## orthorhombic AuCd3 (Pmmn, no. 59), (010) surface
ML-DFT-r2SCAN results
surface energy: 0.63 J/m^2

## trigonal As2La3Te (P-3m1, no. 164), (0001) surface
ML-r2SCAN+rVV10 results
surface energy: 1.21 J/m^2

## tetragonal C2Ca4O (I41/amd, no. 141), (100) surface
ML-DFT-r2SCAN results
surface energy: 0.61 J/m^2

## monoclinic Ba2FO9P2Sb (P21, no. 4), (100) surface
ML-DFT-r2SCAN results
surface energy: 0.51 J/m^2